ML-r2SCAN+rVV10 gives a neutral As vacancy in Ga8SbAs7 (space group F-43m) (As-rich) a defect formation energy of 3.49 eV.
ML-r2SCAN gives Vac_Ni^{0} in Zr2Ni2Si3 (space group Cmcm) (Ni-rich) a defect formation energy of 1.62 eV.
ML-HSE06 gives Vac_Se^{0} in GaBSe3 (space group P3121) (Se-rich) a defect formation energy of 2.30 eV.
ML-r2SCAN predicts that a neutral La vacancy in La6WO12 (space group R-3) (La-rich) has a defect formation energy of 12.52 eV.